Estimates, from a fitted model

For each compound: ML-estimated E_g [electron-volts]; ML-estimated melting temperature T_m [K]
TaCoO4 = 2.15, 2003
K2PdSi2 (P-3m1) = 1.37, 1032
PrCu2H7Pd = 1.70, 815
SrCaAlCN = 1.34, 1611
Ca3WS5Cl2 (Pnma, #62) = 2.48, 1161
Rb0.9K0.1NdSe2 = 2.93, 1630
Sr2CdSeO6 = 3.76, 1612
KPrPbSe4 (P21, #4) = 1.40, 1089
Hf0.32Ti0.68Se2 = 0.17, 1426
Ba(BC)2 = 1.21, 2393
AlO4V = 3.34, 1476
In0.03Sc0.97Ta2NO5 = 2.73, 2099
PrCrSeN = 0.76, 1760
Zn3Cr2As6 = 0.42, 1110
Zn0.06Cd2.94P2 = 0.68, 1084
Mo0.1W0.9Se2 = 1.60, 1587
ordered ZnAs0.5P1.5 = 1.67, 1141
Ba2As2O5 = 3.61, 1297
Na3Bi0.2Sb0.8 (P63/mmc, #194) = 0.77, 1081
AgNa2TaS4 = 2.77, 944
Tl2CrGaTe4 = 0.58, 943
In0.95Ga0.05P = 1.43, 1261
PtC4Br6O6 = 2.43, 413
Pb0.74Ge0.26Se = 0.34, 1103
MnCo1.6Fe0.4O4 = 1.28, 1647
VNi2BiO6 = 1.95, 1398
Sn0.04TePb0.96 = 0.26, 1172
GaSb0.1As0.9 = 1.13, 1328
CeMn4O12 = 1.54, 1353
Ba3LaAs3O12 = 5.02, 1654
GaSi3AgSe8 = 2.52, 1027
AgAl(GeS3)2 = 2.90, 1022